Surrogate-model predictions

GaN, defect pair of magnesium at the gallium position and the potassium interstitial / surrogate hybrid DFT (HSE06) / binding energy of the complex (energy cost of separating the pair) for E_F at the CBM: 0.67 eV